Estimates, from a fitted model

ML-estimated highest zone-centre phonon frequency [cm⁻¹]
Cu<sub>3</sub>VTeSe<sub>3</sub>: 350
KLiReO2: 720
Cs<sub>2</sub>NaHg(CCl)<sub>6</sub>: 1400
potassium hexafluorostannate (K<sub>2</sub>SnF<sub>6</sub>): 580
Fm-3m Cs3CeI6: 140
VGeTe<sub>3</sub>: 330
Fe(BrO<sub>3</sub>)<sub>3</sub>: 890
Mg<sub>2</sub>Nb<sub>1.77</sub>As<sub>0.23</sub>O<sub>7</sub>: 920